Formula	Space group	Case	Functional	Remark	Result
ordered Mg<sub>0.75</sub>Zn<sub>0.25</sub>O	Cm, No. 8	F<sub>O</sub> center, in the growth limit that most favours this defect	ML-r²SCAN with HSE06 band edges	further charges may be stable	defect formation energy with E<sub>F</sub> halfway between the VBM and CBM -0.13 eV
Tl<sub>3</sub>Pu<sub>2</sub>SbSe<sub>6</sub>	C2/m, No. 12	Sn<sub>Tl</sub> center, in the growth limit that most favours this defect	ML-r²SCAN+rVV10 with HSE06 band edges	further charges may be stable	defect formation energy with E<sub>F</sub> halfway between the VBM and CBM 0.59 eV
Sc<sub>2</sub>Cd<sub>2</sub>TeAs<sub>2</sub>Se	Pm-3m, No. 221	Va<sub>Cd</sub> center, in the growth limit that most favours this defect	ML-r²SCAN+rVV10 with HSE06 band edges	further charges may be stable	defect formation energy with E<sub>F</sub> halfway between the VBM and CBM 0.24 eV
ZnAlSbTe	R3m, No. 160	H<sub>i</sub> center	an ML model of the study of a defect (r²SCAN+rVV10, against HSE06's band edges)	further charges may be stable	mid-gap defect formation energy in the most favourable chemical-potential limit 1.66 eV
AgCdP<sub>3</sub>O<sub>9</sub>	Pnma, No. 62	La<sub>Cd</sub> center, in the growth limit that most favours this defect	ML-r²SCAN with HSE06 band edges	further charges may be stable	defect formation energy with E<sub>F</sub> halfway between the VBM and CBM 1.65 eV
CsTbZnSe<sub>3</sub>	Cmcm, No. 63	H<sub>i</sub> center, in the growth limit that most favours this defect	ML-r²SCAN+rVV10 with HSE06 band edges	further charges may be stable	defect formation energy with E<sub>F</sub> halfway between the VBM and CBM 1.93 eV
copper niobium sulfide	P-43m, No. 215	Y<sub>Nb</sub> center, in the growth limit that most favours this defect	ML-r²SCAN with HSE06 band edges	further charges may be stable	defect formation energy with E<sub>F</sub> halfway between the VBM and CBM 2.30 eV
ordered GeSe<sub>0.5</sub>S<sub>0.5</sub>	Pmc2<sub>1</sub>, No. 26	F<sub>S</sub> center, in the growth limit that most favours this defect	ML-r²SCAN+rVV10 with HSE06 band edges	further charges may be stable	defect formation energy with E<sub>F</sub> halfway between the VBM and CBM 1.28 eV
GaP	F-43m	As on P's site, in the growth that favours it most	ML-r²SCAN with HSE06 band edges	further charges may be stable	defect formation energy with E<sub>F</sub> halfway between the VBM and CBM 0.07 eV
SrCaO2	I41/amd	Sm on Sr's site, in the growth that favours it most	ML-r²SCAN with HSE06 band edges	further charges may be stable	defect formation energy with E<sub>F</sub> halfway between the VBM and CBM -1.63 eV
YAl<sub>3</sub>P<sub>4</sub>	P3m1, No. 156	Y<sub>Al</sub> center, in the growth limit that most favours this defect	ML-r²SCAN with HSE06 band edges	further charges may be stable	defect formation energy with E<sub>F</sub> halfway between the VBM and CBM 0.97 eV
BaTm<sub>2</sub>O<sub>4</sub>	Cmcm, No. 63	Rb<sub>Ba</sub> center	an ML model of the study of a defect (r²SCAN, against HSE06's band edges, with one trapped carrier's self-interaction removed)	further charges may be stable	mid-gap defect formation energy in the most favourable chemical-potential limit -0.10 eV
scandium tungstate	Pbcn, No. 60	F<sub>O</sub> center, in the growth limit that most favours this defect	ML-r²SCAN with HSE06 band edges	further charges may be stable	defect formation energy with E<sub>F</sub> halfway between the VBM and CBM 0.60 eV
ordered Zn<sub>0.5</sub>Cd<sub>0.5</sub>Te	Cm, No. 8	Cd<sub>Zn</sub> center, in the growth limit that most favours this defect	ML-r²SCAN+rVV10 with HSE06 band edges	further charges may be stable	defect formation energy with E<sub>F</sub> halfway between the VBM and CBM -0.01 eV
Ag<sub>2</sub>BeGeSe<sub>4</sub>	I-4, No. 82	Li<sub>Be</sub> center, in the growth limit that most favours this defect	ML-r²SCAN with HSE06 band edges	further charges may be stable	defect formation energy with E<sub>F</sub> halfway between the VBM and CBM 0.11 eV
Si<sub>3</sub>As<sub>2</sub>O<sub>9</sub>	P6<sub>3</sub>/m, No. 176	Bi<sub>O</sub> center, in the growth limit that most favours this defect	ML-r²SCAN with HSE06 band edges	further charges may be stable	defect formation energy with E<sub>F</sub> halfway between the VBM and CBM 4.37 eV
Cu<sub>2</sub>HgSiTe<sub>2</sub>S<sub>2</sub>	C2, No. 5	H<sub>i</sub> center	an ML model of the study of a defect (r²SCAN, against HSE06's band edges)	further charges may be stable	mid-gap defect formation energy in the most favourable chemical-potential limit 1.53 eV
Cd<sub>2</sub>SnSiP<sub>4</sub>	I-4, No. 82	In<sub>Cd</sub> center, in the growth limit that most favours this defect	ML-r²SCAN with HSE06 band edges	further charges may be stable	defect formation energy with E<sub>F</sub> halfway between the VBM and CBM 0.11 eV
SiTeS	P2<sub>1</sub>/c, No. 14	Se<sub>i</sub> center	an ML model of the study of a defect (r²SCAN+rVV10, against HSE06's band edges)	further charges may be stable	mid-gap defect formation energy in the most favourable chemical-potential limit 1.06 eV
SrZn2(AsO4)2	P21/c	In on Zn's site, in the growth that favours it most	ML-r²SCAN with HSE06 band edges	further charges may be stable	defect formation energy with E<sub>F</sub> halfway between the VBM and CBM 0.18 eV
Ba<sub>2</sub>Bi<sub>2</sub>O<sub>5</sub>	P2<sub>1</sub>/c, No. 14	Li<sub>i</sub> center, in the growth limit that most favours this defect	ML-r²SCAN with HSE06 band edges	further charges may be stable	defect formation energy with E<sub>F</sub> halfway between the VBM and CBM 0.41 eV
phosphoric anhydride	Fdd2, No. 43	H<sub>i</sub> center, in the growth limit that most favours this defect	ML-r²SCAN with HSE06 band edges	further charges may be stable	defect formation energy with E<sub>F</sub> halfway between the VBM and CBM 1.16 eV
GaHfSe<sub>3</sub>	P-3m1, No. 164	N<sub>Se</sub> center, in the growth limit that most favours this defect	ML-r²SCAN+rVV10 with HSE06 band edges	further charges may be stable	defect formation energy with E<sub>F</sub> halfway between the VBM and CBM 1.19 eV
CaMgCdAs<sub>2</sub>	P3m1, No. 156	Va<sub>Ca</sub> center, in the growth limit that most favours this defect	ML-r²SCAN+rVV10 with HSE06 band edges	further charges may be stable	defect formation energy with E<sub>F</sub> halfway between the VBM and CBM 0.51 eV